We used a machine-learned model to estimate what the named method would give for every value below; these are not calculations or measurements. Some random noise has been added.

What does ML-DFT-HSE06 give for the binding energy (positive if they attract) (between neutral defects) of a La–vacancy defect pair (La(Sn)–V(O)) in rutile SnO2 (P42/mnm, no. 136)? 3.15 eV.
Question: For diamond-cubic germanium (Fd3̄m) containing the H_i defect attached to a vacant site bordered by three In in substitutional positions (remark: all defects neutral), what is the stepwise interstitial binding energy in ML-DFT-HSE06? Answer: 2.0 eV.
For the dopant segregation energy (positive if the dopant prefers the semiconductor interior to every interface site) for the In/Si(110) heterointerface hosting one B atom in an interstitial position (remark: an idealized interface), the ML-DFT-r2SCAN value is about -2.9 eV.
For Ag(001) in contact with Sr-terminated SrHfO<sub>3</sub>(010) across an interface containing 9.0 B atoms per square nanometre (remark: this method failed a lab check: a work of adhesion's change between two substrates), the relaxed separation work at the ML-r²SCAN+rVV10 level of theory is 2.4 J m⁻².
Estimated film-substrate work of separation (including relaxation, with the impurity remaining on the surface where it is more stable) for W(110) bonded to V<sub>2</sub>C(111) with 9.0 O atoms per square nanometre in between (remark: not checked against measurements) (ML-DFT-r2SCAN): 1.97 J m⁻².
We consider La<sub>0.6</sub>Al<sub>0.4</sub>O<sub>1.5</sub> on Ge(001) with the Sc_i defect at the interface (remark: an idealized interface; a learned potential made the glass), for which the ML-DFT-r2SCAN best-site segregation energy is -6.6 eV.
The ML-DFT-r2SCAN data give the bulk-to-interface segregation energy for substitutional Mg on the Si site placed at the EuSi<sub>2</sub>-on-Si(110) interface (remark: an idealized interface) as -3.6 eV.
When the YCu<sub>2</sub> (relaxed from COD 2310298)/Si(111) heterointerface hosting substitutional Sb on the Si site (remark: an idealized interface) is treated with ML-DFT-r2SCAN, the bulk-to-interface transfer energy (dopant energy at the best interface site minus that in the semiconductor) is -1.08 eV.
